formula, theory, mass density (ρ) [g/cm3]
non-crystalline Si₀.₇₈La₀.₂₂O₁.₆₂N₀.₁₈, an ML model of a learned potential, 3.3